Estimates, from a fitted model

Columns: ML-estimated volume per atom [Å³ per atom]; ML-estimated formation enthalpy [eV/at.]; ML-estimated Debye temperature [K]; ML-estimated temperature of fusion [K]
CrVNa$_{2}$Cl$_{7}$ | 23.7 -1.71 213 780
Ru$_{6}$CdO$_{5}$Br$_{2}$H$_{4}$ | 13.00 -0.61 280 1000
Re$_{2}$CaH$_{2}$O$_{9}$ | 13.48 -1.85 277 830
NdKN$_{4}$O$_{12}$ (C2/m, monoclinic) | 13.45 -1.01 269 700
NaBaPS$_{3}$ (P2$_{1}$/c, monoclinic) | 25.4 -1.40 234 1100
Ti$_{3}$SiC$_{1.84}$N$_{0.16}$ | 11.90 -0.95 783 2500
CrMnCl$_{5}$ (C2/c, monoclinic) | 22.9 -1.46 239 830
Li$_{2}$ClPO$_{3}$ | 13.47 -2.47 451 1100
Rb2Nb4SiO13 | 14.44 -2.83 417 1500
SrAsH$_{10}$S$_{3}$O$_{5}$ (P-1, triclinic) | 12.11 -1.02 295 550
Ta$_{4}$Li$_{2}$O$_{11}$ | 11.37 -2.99 415 1800
PdLaSi | 21.8 -0.96 243 1600
Pd$_{5}$Bi$_{1.8}$Sb$_{0.2}$ (C2/m, monoclinic) | 17.37 -0.32 194 1200
Ta$_{3}$Gd | 20.8 0.05 190 2100
VGe3 | 15.74 -0.12 436 1200
K5Li2Er2H3F16 | 13.54 -3.22 310 800
Be3Sb2H4O10 | 9.10 -1.91 534 1100
InC8O5 (P21/c) | 15.17 -0.36 258 690
Y$_{2}$SiF$_{2}$ | 18.39 -2.82 417 1800
Ni$_{2}$H$_{11}$P$_{5}$OI$_{2}$N | 14.51 -0.30 225 550
Bi2Pt1.7Ni0.3O7 | 12.75 -1.01 319 1400
O$_{0.1}$S$_{0.9}$ | 24.6 -0.16 190 350
Hg$_{6}$H$_{3}$I$_{2}$NO$_{2}$ | 21.5 -0.29 120 570
Na2SrIO3F3 | 15.30 -2.29 288 960